Estimated by a model fitted to DFT

crystal, symmetry, case, method, remark, result
4H-SiC, -, interstitial C atom and one Zn atom in place of a host Si atom on neighbouring sites, estimated HSE06, shallow levels aren't counted, E(-1/-2) − E_VBM 2.66 eV
wurtzite ZnO, -, Be in place of one Zn atom paired with F in place of one O atom, surrogate HSE06, -, pair binding energy for a Fermi level at mid-gap 0.21 eV
zinc-blende GaAs, -, F substituting As and migrating via a As vacancy with charge -1, ML-estimated HSE06, -, rate-limiting migration barrier 2.58 eV
theta-Al2O3, C2/m, Cr_i defect and the F_O substitutional defect on neighbouring sites, ML-HSE06, shallow levels aren't counted, E_C − ε(0/-1) 0.79 eV
MgO, Fm-3m, "Sr on Mg moving with a neighbouring V_Mg in charge state -2, rock-salt", surrogate r2SCAN, -, migration barrier 2.49 eV
m-HfO2, -, Ag_Hf-Na_Hf pair, ML-predicted HSE06, shallow levels aren't counted, ε(-5/-6) − E_V 2.87 eV
bulk hexagonal BN, -, Co_i-Mn_i pair, estimated HSE06, shallow levels aren't counted, energy of the 0/-1 transition above the valence band top 5.27 eV
HfZrO4, Pc, "complex of substitutional Sc on the Zr sublattice and a Cr atom at an interstitial site, an ordered alloy", ML-estimated HSE06, -, fixed-charge binding energy for Sc_Zr(-1) + Cr_i(0) → Sc_Zr–Cr_i(-1) 0.22 eV